Estimates from a network trained on simulations for real and hypothetical materials (not calculations):

When Pt₆SSn [I4mm] is calculated with ML-r2SCAN, the shear modulus is 44.0 GPa.
We ran ML-r2SCAN on Cu₆Fe₇Si₃ [P4/mmm] and found that its estimated bandgap energy is 0.00 eV.
We ran ML-HSE06 on a (010)-oriented NRhTe surface [Pca2₁] (from the bulk band edges) and found that its ionisation energy is 5.11 eV.
We ran ML-r2SCAN with HSE06 band edges on a N substitutional on S (N_{S}) in GaS [C2/m] (remark: further charges may be stable) and found that its acceptor ionization energy (0/1−) is 0.63 eV.